Wherever a method is named below, the value is a machine-learned estimate of what it would give, not a calculation or measurement. Some random noise has been added.

As for Zr<sub>i</sub>–v<sub>Si</sub> in elemental silicon, the E<sub>bind</sub> for neutral defects (isolated defects minus complex) with ML-predicted HSE06 hybrid DFT comes out at 3.06 eV.
Estimated association energy (positive means attraction) for neutral defects for substitutional Ta on the Ge site next to substitutional Ag on the Ge site in zinc-blende Si0.5Ge0.5 (ordered alloy) (ML-predicted HSE06 hybrid DFT): 1.08 eV.
The ML-predicted HSE06 hybrid DFT data give the trapping energy (energy released when the neutral cluster binds one more neutral interstitial) for a vacancy decorated with one Te on adjacent substitutional sites in diamond-cubic germanium with one ruthenium atom in an interstitial position attached as 3.1 eV.
The ML-predicted HSE06 hybrid DFT data give the pair binding energy (positive if bound) for neutral pair from neutral constituents for vanadium at a substitutional site complexed with interstitial Au in diamond-cubic Ge (No. 227) as 2.39 eV.
Using ML-predicted HSE06 hybrid DFT, we find that the binding energy (positive if they attract) (between neutral defects) for Nb on Ge's site next to interstitial O in diamond-cubic Ge (Fd-3m) is about 2.13 eV.
ML-predicted HSE06 hybrid DFT | a complex of substitutional calcium and substitutional zirconium (Ca(Ge)–Zr(Ge)) in diamond-cubic Ge | binding energy E_b (neutral pair from neutral constituents, > 0 is attractive) | 2.30 eV
The value we adopt for the ML-predicted HSE06 hybrid DFT binding energy E_b for neutral defects (positive = bound) of In(Si)-Na(Si) in Si is 1.23 eV.
Going by ML-predicted HSE06 hybrid DFT, the binding energy (positive if they attract) (between neutral defects) for a nickel–hafnium defect pair (Ni(Ge)–Hf(i)) in Ge (germanium) should be about 2.5 eV.
